Estimated by a model fitted to DFT

Within ML-predicted r2SCAN+rVV10, PrH2(110) grown on LaRh2(110) is found to have a work of separation of 2.44 J/m².
Within ML-predicted r2SCAN+rVV10, CuAl2(110) grown on YOF(0001) (remark: this method failed a lab check: work of separation) is found to have a work of separation of 0.45 J/m².
Within ML-predicted r2SCAN+rVV10, AlP(111)A grown on BaSi2O5(100) is found to have a work of separation of 0.64 J/m².
NbP(001) grown on Ag2O(100) was studied in ML-predicted r2SCAN+rVV10 (remark: this method failed a lab check: work of separation), where its work of separation equals 4.5 J/m².
Pd20Te7(11-20) grown on Li(110) was studied in ML-predicted r2SCAN+rVV10, where its work of separation equals 2.32 J/m².
Within ML-predicted r2SCAN+rVV10, Ca(100) grown on Fe4N(111) is found to have a work of separation of 2.46 J/m².
Within ML-predicted r2SCAN+rVV10, Pm-3m NdCd(110) on Pm-3n Mo3Si(100) is found to have a work of separation of 2.92 J/m².
Ni(111) on a TiSi2(010) (C49 structure) substrate was studied in ML-predicted r2SCAN+rVV10 (remark: this method has passed no lab check, and failed one on pairs that react), where its work of separation equals 4.3 J/m².
Al(001) on a LiF(110) (rock salt structure) substrate was studied in ML-predicted r2SCAN+rVV10 (remark: this method failed a lab check: a work of adhesion's change between two substrates), where its work of separation equals 0.43 J/m².
CuAu(101) grown on La2BiO2(101) was studied in ML-predicted r2SCAN+rVV10, where its work of separation equals 1.45 J/m².
TaAs2(10-1) grown on Ag2SiO3(001) was studied in ML-predicted r2SCAN+rVV10 (remark: this method failed a lab check: work of separation), where its work of separation equals 1.42 J/m².
Fm-3m DyH2(111) on P213 CoSi(111) was studied in ML-predicted r2SCAN+rVV10, where its work of separation equals 3.1 J/m².